Surrogate-model predictions

compound; functional; remark; work of separation [J/m²]
Nb3B4(001) on top of Pd3S(111); surrogate r2SCAN+rVV10; -; 4.6
Pm-3m ScPd3(100) on P4/nmm CaHI(001); surrogate r2SCAN+rVV10; this method failed a lab check: work of separation; 0.69
WSi2(001) on top of Ir(111); surrogate r2SCAN+rVV10; -; 4.89
Na(100) on top of Ru(10-10); surrogate r2SCAN+rVV10; -; 1.8
Ta2N(10-10) on top of Mo3Te4(10-11); surrogate r2SCAN+rVV10; -; 2.34
Na(111) on top of Ba2SnO4(001); surrogate r2SCAN+rVV10; this method failed a lab check: work of separation; 0.6
Ru(10-10) on top of MgPd(111); surrogate r2SCAN+rVV10; -; 3.5
ScAlO3(100) on top of La2SiO5(10-1); surrogate r2SCAN+rVV10; -; 1.61